compound	symmetry	case	method	migration energy [eV]
Cu3AuS2	No. 1	Cu vacancy migration, ion charge: 1, path: the easiest	ML-r2SCAN on a learned potential's paths	0.4
LaNbO4 (lanthanum niobate)	No. 14	O vacancy migration, ion charge: -2, path: the easiest	ML-r2SCAN on a learned potential's paths	0.5
RaGe4O9	P321	Ra migration by the interstitial mechanism, charge: 2, path: the easiest	ML-HSE06 on a learned potential's paths	1.1
CoSe (cobalt(II) selenide)	No. 63	Co vacancy migration, ion charge: 2, path: the easiest	ML-HSE06 on a learned potential's paths	1.0
Hf3InCo	No. 221	migration of the Co interstitial, path: the easiest	ML-r2SCAN on a learned potential's paths	0.9
BiAsO3	No. 155	O vacancy migration, ion charge: -2, path: the easiest	ML-HSE06 on a learned potential's paths	0.5
Ca2HgO2Cl2	No. 12	Ca vacancy migration, ion charge: 2, path: the easiest	ML-r2SCAN on a learned potential's paths	1.0
BaGa2O4 (barium gallate)	No. 62	O vacancy migration, ion charge: -2, path: the easiest	ML-r2SCAN on a learned potential's paths	0.5
HgBe3Te4	No. 143	Be vacancy migration, ion charge: 1, path: the easiest	ML-r2SCAN on a learned potential's paths	1.3
ZnNi3As9Pd6Rh	No. 123	Pd vacancy migration, path: the easiest	ML-r2SCAN on a learned potential's paths	1.1
Ca7Sc7Bi8O8	No. 12	migration of the O interstitial, path: the easiest	ML-r2SCAN on a learned potential's paths	0.8
Zr3Cd4	I4/mmm	Zr migration by the interstitial mechanism, path: the easiest	ML-r2SCAN+rVV10 on a learned potential's paths	0.5
Zn4TeS3	No. 215	Zn vacancy migration, ion charge: 2, path: the easiest	ML-r2SCAN+rVV10 on a learned potential's paths	1.0
CaIr2O5	No. 2	Ca vacancy migration, ion charge: 2, path: the easiest	ML-HSE06 on a learned potential's paths	2.0
BaPt4Zn6	P-6m2	Pt migration by the interstitial mechanism, path: the easiest	ML-r2SCAN on a learned potential's paths	0.8
Cs2NpPu2S6	No. 12	migration of the Pu interstitial, ion charge: 1, path: the easiest	ML-HSE06 on a learned potential's paths	1.4